Machine-learning estimates, not calculations

According to ML-estimated hybrid DFT (HSE06), a N<sub>i</sub>-Sr<sub>Al</sub> pair in 2H-AlN has an association energy (positive = bound) for Sr<sub>Al</sub>′ + N<sub>i</sub>′′′ -> (Sr<sub>Al</sub>-N<sub>i</sub>)′′′′ of -0.69 eV.
According to ML-estimated hybrid DFT (HSE06), a V<sub>Si</sub>-V<sub>N</sub> pair in β-Si<sub>3</sub>N<sub>4</sub> has an association energy (positive = bound) for V<sub>N</sub>′ + V<sub>Si</sub>′′ -> (V<sub>N</sub>-V<sub>Si</sub>)′′′ of 4.66 eV.
According to ML-estimated hybrid DFT (HSE06), a Co<sub>i</sub>-Mo<sub>Hf</sub> pair in o-HfO<sub>2</sub> in #29 has an association energy (positive = bound) for Mo<sub>Hf</sub><sup>••</sup> + Co<sub>i</sub><sup>••</sup> -> (Mo<sub>Hf</sub>-Co<sub>i</sub>)<sup>••••</sup> of -0.57 eV.
At the ML-predicted hybrid DFT (HSE06) level, a Cr<sub>i</sub>-Ti<sub>Zr</sub> pair in monoclinic ordered Hf<sub>0.5</sub>Zr<sub>0.5</sub>O<sub>2</sub> in #7 (an ordered alloy) shows an association energy (positive = bound) for Ti<sub>Zr</sub>′′ + Cr<sub>i</sub>′′ -> (Ti<sub>Zr</sub>-Cr<sub>i</sub>)′′′′ of -0.11 eV.